Estimates, from a fitted model

For each compound: ML-estimated enthalpy of formation [eV per atom]; ML-estimated fusion temperature [K]
Al$_{2}$SnH$_{10}$ | 0.10 389
NdZn$_{3}$ | -0.40 1209
CsAuI$_{4}$ | -0.66 644
CsPO3 (space group P31) | -2.59 978
Bi$_{0.68}$Sb$_{0.32}$ | -0.01 639
La$_{4}$Ti$_{2}$Ga$_{5}$C$_{5}$ | -0.61 1745
MgH$_{2}$Cl$_{2}$S (space group No. 62) | -1.18 507
YPd$_{2}$ | -0.85 1781
V$_{5}$N$_{6}$ | -1.07 2182
CsSnCl$_{2.25}$Br$_{0.75}$ | -1.56 644
CsB | 0.10 885
Li$_{8}$Cd$_{3}$SnTe$_{9}$ | -0.80 981
ZrPt2 | -1.02 2203
O$_{2}$Ir$_{3}$ | -0.24 1793
In2Sn9N14 | -0.02 1569
CaFe$_{2}$Br$_{5}$Cl | -1.36 829